# Estimates from a network trained on simulations for materials that may not exist (not simulated directly)

Q: What does ML-HSE06 + SOC give for the AlGaAs (43.75% Al)–SiSn (12.5% Sn) heterointerface, pseudomorphic on Si₀.₅Ge₀.₅(001) (remark: this method failed a lab check)?
A: The conduction band lineup (second layer measured from the first layer) is -0.49 eV.

Task: estimate the ML-r2SCAN with HSE06 band edges result for a vacant silicon site in BaSi₂Se₅ [I4̄2d] (remark: further charges may be stable).
Answer: (0/-) CTL above the VBM 1.61 eV

Task: estimate the ML-r2SCAN with HSE06 band edges result for interstitial hydrogen in VNiKO₄ [R3̄] (remark: further charges may be stable).
Answer: (0/-) CTL above the VBM 4.04 eV

Task: estimate the ML-HSE06 result for non-crystalline Si₇Te₁₁Se₈₂ (at.%) (remark: a learned potential made the glass).
Answer: estimated band gap Eg excluding band-tail states 2.03 eV

Q: What does ML-r²SCAN give for Ti₂MnLa₆S₁₄ [P3] (T = 300 K)?
A: The lattice contribution to thermal conductivity in the isotopically pure limit is 1.34 W m⁻¹ K⁻¹.

Q: What does ML-r2SCAN+rVV10 give for SnMnAs₂ [Cmm2]?
A: The E_form is -0.19 eV atom⁻¹.

Q: What does ML-r2SCAN+rVV10 give for amorphous Y79C21 at 2.389 g/cm³ (remark: a learned potential made the glass)?
A: The Young's modulus (Y) is 58 GPa.

Q: What does ML-r2SCAN+rVV10 with HSE06 band edges give for a Pmc2₁ AlInN₂(010) [wurtzite (10-10)]/P6₃/mmc ScAl₃C₃(0001) stack?
A: The valence band lineup (film measured from the substrate) is -2.15 eV.

Task: estimate the ML-r2SCAN+rVV10 result for I4/mcm Cr5B3(001) on I-42d SiO2(001) (remark: this method failed a lab check).
Answer: W_sep 2.79 J/m2

Task: estimate the ML-r²SCAN result for CaYGaTe₂Pd₂ [F4̄3m].
Answer: electron-phonon resistivity at 300 K 70 uOhm cm

Task: estimate the ML-r2SCAN+rVV10 with HSE06 band edges result for interstitial Sr in Sr2Mg3ZnN4 [P1] (in the growth that favours it most) (remark: further charges may be stable).
Answer: E_form (EF at midgap) 4.30 eV

Task: estimate the ML-r2SCAN+D3 result for amorphous As28Sb4Te56Se12 (remark: a learned potential made the glass).
Answer: estimated band gap Eg excluding band-tail states 1.03 eV

Task: estimate the ML-r²SCAN result for non-crystalline Y₀.₃₉Al₀.₃₅Si₀.₂₆O₁.₅₁₁N₀.₀₈ (remark: a learned potential made the glass).
Answer: low-frequency dielectric constant 11.2

Q: What does ML-r²SCAN give for Na2Pb3Cl8 [C2/m]?
A: The directionally averaged lattice thermal conductivity κl at 300 K for a monoisotopic composition (Peierls–Boltzmann equation, r2SCAN) is 0.63 W m⁻¹ K⁻¹.

Q: What does ML-r²SCAN give for the (0001) surface of K6Li2Al8As6O25 [P-3m1]?
A: The E_vac − E_VBM is 4.66 eV.

Q: What does ML-r²SCAN give for Ti₆YN₉ [R3̄m]?
A: The unscreened plasma frequency ωp from the r²SCAN functional is 1.62 eV.